1. Ba2Si2Bi (No. 65): ML-r2SCAN+rVV10 DOS at the Fermi level 0.323 per eV per atom
2. Cr3Fe6Si8Ni3 (No. 38): ML-r2SCAN meta-GGA DOS at the Fermi level 0.466 per eV per atom
3. Na4Li7Pt2O3 (No. 156): ML-r2SCAN meta-GGA DOS at the Fermi level 0.128 per eV per atom
4. CdSbP (No. 156): ML-r2SCAN+rVV10 DOS at the Fermi level 0.317 per eV per atom